ML estimates for known or invented materials (not simulated directly).

ordered K0.2Rb0.8I (space group #139)
functional: ML-r2SCAN+rVV10 shifted to the HSE06 gap
νd: 28

HfCr2Ni9 (space group P4/mmm)
functional: ML-DFT-r2SCAN
plasmonic FOM (−Re ε/Im ε) at 633 nm: 0.0

YMn5Ni7 intermetallic (space group #44)
functional: ML-DFT-r2SCAN
spectral reflectance R(λ) at 650 nm: 58 %

AcClO4W (space group #12)
functional: ML-DFT-r2SCAN
volume: 21 A^3/atom

ordered Ba0.5Sr0.5Se0.5S0.5 (space group #160)
functional: ML-r2SCAN+rVV10 and r2SCAN
maximum longitudinal piezoelectric voltage coefficient: 9 mV m/N

AsHgO6P (space group #149)
functional: ML-r2SCAN+rVV10
cohesive energy (E_coh): 4.2 eV per atom

interface between Y(0001) and W5Si3(101)
functional: ML-r2SCAN+rVV10
remark: this method failed a lab check
interfacial work of adhesion (bounded above by 2γ of the metal): 2.3 J/m^2

AgNbWO6 (space group P-31c)
functional: ML-DFT-r2SCAN
mn* parallel to the (001) plane: 1.5 m_0

F9NXe2 (space group #9)
functional: ML-r2SCAN+rVV10
predicted E_gap with SO coupling: 3.3 eV

ThSe2 (space group P63mc)
functional: ML-optB86b-vdW
net magnetic moment μ: 0.00 μB/atom

C12H16Cl2O2 (space group P21/c)
functional: ML-r2SCAN+rVV10 shifted to the HSE06 gap
νd: 27

Mg2MoCo9 intermetallic (space group #160)
functional: ML-DFT-r2SCAN
spin polarization at the Fermi level: -56 %

Sm2RhZn6 intermetallic (space group #164)
functional: ML-DFT-r2SCAN
vF,rms: 4.5 ×10⁵ m/s

ordered Mg0.25Cd0.25Zn0.5As (space group #4)
functional: ML-r2SCAN+rVV10
predicted Eg (direct): 0.9 eV

FeO9S3 (space group #9)
functional: ML-r2SCAN+U
E(next same-spin CB) − E(lowest CB): 0.0 eV

BrCeN (space group #129)
functional: ML-DFT-r2SCAN
summed IR intensity ΣI_IR: 4547 km/mol